Estimated by a model fitted to DFT

## Pnma YF3(010) on Im-3 CoSb3(110)
ML-r²SCAN+rVV10 results
work of separation: 0.5 J/m²

## P6_3/mmc CaIn2P2(0001) on Fm-3m K2S(111)
ML-r²SCAN+rVV10 results
work of separation: 0.3 J/m²